# Approximate values from a learned model for possibly hypothetical materials (not simulated directly)

Ba3Ta2O7 in Immm / ML-r2SCAN+U / elastic constant (C33) 240 GPa
Y3Ni4Mg2 in No. 12 / ML-r2SCAN / elastic constant (C33) 113 GPa
Li2MgGeSI5 in No. 1 / ML-r2SCAN+rVV10 and r2SCAN / elastic constant (C33) 28 GPa
KWO(PO4)Cl in No. 129 / ML-r2SCAN+U / elastic constant (C33) 45 GPa
La3MgPd8 in No. 160 / ML-r2SCAN / elastic constant (C33) 165 GPa
V2RhPd in No. 65 / ML-r2SCAN / elastic constant (C33) 346 GPa
PdLaZn3 in No. 63 / ML-r2SCAN / elastic constant (C33) 114 GPa
Ga2RhPtGe2 in No. 99 / ML-r2SCAN / elastic constant (C33) 202 GPa
Ag5ZnSn in P4/mmm / ML-r2SCAN / elastic constant (C33) 99 GPa
SrAg5Ge2 in Immm / ML-r2SCAN / elastic constant (C33) 103 GPa
CaAsNbIr2 in No. 119 / ML-r2SCAN / elastic constant (C33) 214 GPa
La5Pt4O15 in No. 14 / ML-r2SCAN+U / elastic constant (C33) 234 GPa